Estimates for ideal, clean interfaces

surrogate r2SCAN+rVV10 run on LuIr2(110)/V2GaC(10-10) finished: W_sep = 2.9 J m-2
surrogate r2SCAN+rVV10 run on Fm-3m Pd(100) on R-3c Zr3O(0001) finished: W_sep = 5.6 J m-2
surrogate r2SCAN+rVV10 run on Er(10-11)/KTbS2(0001) (remark: this method failed a lab check: work of separation) finished: W_sep = 0.3 J m-2
surrogate r2SCAN+rVV10 run on LaAsTe(001)/Bi2GeTe4(0001) finished: W_sep = 0.5 J m-2
surrogate r2SCAN+rVV10 run on Pnma Ca2Ge(001) on P42/mmc PtS(112) finished: W_sep = 2.4 J m-2
surrogate r2SCAN+rVV10 run on FeRh(100)/Ni3C(11-23) finished: W_sep = 4.7 J m-2
surrogate r2SCAN+rVV10 run on Fm-3m Pd(110) on Pm-3m Ba3SnO(110) finished: W_sep = 2.6 J m-2
surrogate r2SCAN+rVV10 run on Ir(111)/TaSi2(10-11) finished: W_sep = 4.7 J m-2
surrogate r2SCAN+rVV10 run on NbSe2(0001)/BiOI(001) (remark: this method failed a lab check: work of separation) finished: W_sep = 0.2 J m-2
surrogate r2SCAN+rVV10 run on Hf2S(0001)/Ta4N5(100) finished: W_sep = 3.8 J m-2
surrogate r2SCAN+rVV10 run on Ta(110) on Mo-ended SrMoO3(001) (cubic perovskite structure) (remark: this method has passed no lab check, and failed one on pairs that react) finished: W_sep = 3.7 J m-2
surrogate r2SCAN+rVV10 run on I41/amd Mo2N(001) on Cmcm VB(111) finished: W_sep = 4.2 J m-2
surrogate r2SCAN+rVV10 run on P63/mmc Ti2AlN(0001) on I4/mmm Pt2Si(100) finished: W_sep = 4.8 J m-2
surrogate r2SCAN+rVV10 run on LaMg3(110)/Cu6Sn5(001) finished: W_sep = 2.1 J m-2
surrogate r2SCAN+rVV10 run on K(110)/ZnTiO3(0001) interface (remark: this method failed a lab check: a work of adhesion's change between two substrates) finished: W_sep = 1 J m-2
surrogate r2SCAN+rVV10 run on V3S(100)/Mo2GaC(0001) finished: W_sep = 4.4 J m-2